| Crystal | Space group | Functional | Formation energy [eV per atom] |
|---|---|---|---|
| In$_{3}$AlMn$_{4}$O$_{16}$ | C2/m | ML-r2SCAN+U | -1.73 |